Rough figures, taken from calculations and perturbed at random

According to approximate HSE06, a complex of In incorporated on the Ga sublattice and Mg incorporated on the Ga sublattice in wurtzite gallium(III) nitride (P63mc, No. 186) (remark: a level of In_Ga–Mg_Ga(0) may be missing) has a pairing energy for neutral defects (energy released on pairing) of -0.3 eV. At the approximate HSE06 level, La on Al's site next to Si on Al's site in alpha-Al2O3 (R-3c) (remark: some electrons of La_Al–Si_Al(-3) may be the host's own; some electrons of Si_Al(-3) may be the host's own) shows a pairing energy for La_Al× + Si_Al′′′ → (La_Al–Si_Al)′′′ (energy released on pairing) of 1.11 eV. At the approximate HSE06 level, a complex of Cu incorporated on the Ga sublattice and Zn incorporated on the Ga sublattice in zinc blende gallium(III) arsenide (F-43m, No. 216) shows a pairing energy for Cu_Ga× + Zn_Ga′ + h⁺ → (Cu_Ga–Zn_Ga)× (energy released on pairing) of 0.32 eV. At the approximate HSE06 level, an oxygen–zirconium divacancy in ordered Hf0.5Zr0.5O2 (Pc, No. 7) (alloy in an ordered configuration) (remark: v_Zr can rearrange into a lower defect) shows a pairing energy for V_O•• + V_Zr′′′′ → (V_O–V_Zr)′′ (energy released on pairing) of 2.64 eV.